{"formula": "amorphous Sr24Ge33Te43", "xc": "ML-r2SCAN+rVV10", "remark": "a learned potential made the glass", "elastic modulus (E) [GPa]": 29.5}
{"formula": "glassy La0.5Hf0.44Si0.06Ox", "xc": "ML-r2SCAN+rVV10", "remark": "a learned potential made the glass", "elastic modulus (E) [GPa]": 100}
{"formula": "glassy Zn0.57Zr0.33In0.1Ox", "xc": "ML-r2SCAN+rVV10", "remark": "a learned potential made the glass", "elastic modulus (E) [GPa]": 108}
{"formula": "glassy Ta0.51Sn0.18Ba0.17Ge0.14Ox", "xc": "ML-r2SCAN+rVV10", "remark": "a learned potential made the glass", "elastic modulus (E) [GPa]": 80}
{"formula": "glassy Ge0.52Ca0.32Mg0.16Ox", "xc": "ML-r2SCAN+rVV10", "remark": "a learned potential made the glass", "elastic modulus (E) [GPa]": 77}
{"formula": "glassy La0.87Ba0.13Ox", "xc": "ML-r2SCAN+rVV10", "remark": "a learned potential made the glass", "elastic modulus (E) [GPa]": 66}
{"formula": "glassy Sb0.44S0.32Se0.24", "xc": "ML-r2SCAN+rVV10", "remark": "a learned potential made the glass", "elastic modulus (E) [GPa]": 19.8}
{"formula": "amorphous Zr73Ba27 oxide", "xc": "ML-r2SCAN+rVV10", "remark": "a learned potential made the glass", "elastic modulus (E) [GPa]": 92}
{"formula": "glassy Si0.56Ca0.29La0.15Ox", "xc": "ML-r2SCAN+rVV10", "remark": "a learned potential made the glass", "elastic modulus (E) [GPa]": 73}
{"formula": "glassy In0.79Si0.13Ga0.08Ox", "xc": "ML-r2SCAN+rVV10", "remark": "a learned potential made the glass", "elastic modulus (E) [GPa]": 103}
{"formula": "glassy zirconium silicon oxide (Si/(Zr+Si) = 0.09)", "xc": "ML-r2SCAN+rVV10", "remark": "a learned potential made the glass", "elastic modulus (E) [GPa]": 134}
{"formula": "amorphous Ge18S57Te25", "xc": "ML-r2SCAN+rVV10", "remark": "a learned potential made the glass", "elastic modulus (E) [GPa]": 15.2}